Learned estimates of DFT results for known or invented materials (not first-principles results)

ML-r2SCAN with HSE06 band edges run on Ag₆Mo₁₀O₃₃ (P1̄), N-on-O substitution (remark: further charges may be stable) finished: (+/0) thermodynamic transition level above the valence band edge = 0.47 eV
ML-HSE06+SOC run on GaAs/Al₀.₄₃₇₅Ga₀.₅₆₂₅As₀.₅P₀.₅ interface (substrate: GaP(001)) (remark: this method failed a lab check) finished: CBO (second layer relative to the first layer) = -0.17 eV
ML-r2SCAN+rVV10 run on Sm₄Ta₃VGe₁₆ (P6/mmm) finished: bulk modulus B_0 = 111 GPa
ML-r2SCAN+rVV10 with HSE06 band edges run on HfGeTe₄ (010) with a ZrPtGe (100) overlayer (remark: this method failed a lab check) finished: φ_Bn = 0.22 eV